Ti2ZnAg2SnTe4Au6 in P1 | ML-DFT (r2SCAN) | compression modulus 76 GPa